Surrogate-model predictions

Crystal & Method & Remark & Work of separation W_sep [J/m²] \\
\hline
YbIn (100) [Pm3̄m] covered by NbN (101̄2) [P6̄m2] & estimated r²SCAN+rVV10 & - & 2.94 \\
Li₂Te (111) [Fm3̄m] covered by InP (111)B [F4̄3m] & estimated r²SCAN+rVV10 & - & 0.67 \\
Sr₃BiN (110) [Pm3̄m] covered by NdMg₂ (110) [Fd3̄m] & estimated r²SCAN+rVV10 & this method failed a lab check: work of separation & 1.05 \\
TaSb₂ (201̄) [C2/m] covered by V (110) [Im3̄m] & estimated r²SCAN+rVV10 & - & 3.06 \\
Im-3m Cr(100) on I-43m Li3NbO4(100) & estimated r²SCAN+rVV10 & this method failed a lab check: work of separation & 2.19 \\
Ba₂ZrO₄ (001) [I4/mmm] covered by Cu₃Sn (001) [Pmmn] & estimated r²SCAN+rVV10 & this method failed a lab check: work of separation & 0.97 \\
MgCu₂ (110) [Fd3̄m] covered by YSi₂ (112̄0) [P6/mmm] & estimated r²SCAN+rVV10 & - & 2.21 \\
Ba₂Nb₅O₉ (001) [P4/mmm] covered by Nb (110) [Im3̄m] & estimated r²SCAN+rVV10 & - & 2.24 \\
Mg(0001) on ZrSi(111) (FeB structure) & estimated r²SCAN+rVV10 & this method has passed no lab check, and failed one on pairs that react & 1.82 \\
SrS (100) [Fm3̄m] covered by IrO₂ (110) [P4₂/mnm] & estimated r²SCAN+rVV10 & this method failed a lab check: work of separation & 1.04 \\
I4/m Ti5Te4(110) on Pnma GeSe(100) & estimated r²SCAN+rVV10 & this method failed a lab check: work of separation & 0.53 \\
In (110) [I4/mmm] covered by TiSi₂ (001) [Cmcm] & estimated r²SCAN+rVV10 & - & 1.4 \\
MgGeP₂ (001) [I4̄2d] covered by BaNb₄O₆ (001) [P4/mmm] & estimated r²SCAN+rVV10 & this method failed a lab check: work of separation & 1.08 \\
PtTe₂ (0001) [P3̄m1] covered by Pb (111) [Fm3̄m] & estimated r²SCAN+rVV10 & - & 0.68 \\
SrMg₂Bi₂ (0001) [P3̄m1] covered by Fe₂B (101) [I4/mcm] & estimated r²SCAN+rVV10 & this method failed a lab check: work of separation & 1.54 \\
MoB (001) [I4₁/amd] covered by Co₂Si (100) [Pnma] & estimated r²SCAN+rVV10 & - & 5.24 \\
Bi₂Ru₂O₇ (100) [Fd3̄m] covered by NbN (100) [Fm3̄m] & estimated r²SCAN+rVV10 & - & 2.62 \\
Pm-3m BaSnO3(100) on Fm-3m CoO(100) & estimated r²SCAN+rVV10 & - & 2.73 \\
Sr (001)/CuAl2-structured Ta₂B (101) & estimated r²SCAN+rVV10 & this method has passed no lab check, and failed one on pairs that react & 1.87 \\
I-4 Zr3Te(110) on Pm-3m Pd3Sn(110) & estimated r²SCAN+rVV10 & - & 4.59 \\
MnPt (110) [P4/mmm] covered by NiSb (101̄0) [P6₃/mmc] & estimated r²SCAN+rVV10 & - & 2.24 \\
Ba (110)/cubic perovskite-structured KTaO₃ (110) & estimated r²SCAN+rVV10 & this method failed a lab check: a work of adhesion's change between two substrates & 1.25 \\
SrMg₂N₂ (101̄1) [P3̄m1] covered by Nb₃Al₂C (100) [P4₁32] & estimated r²SCAN+rVV10 & this method failed a lab check: work of separation & 1.88 \\
P63/mmc AuSn(10-10) on Cmcm ScGe(111) & estimated r²SCAN+rVV10 & - & 1.37 \\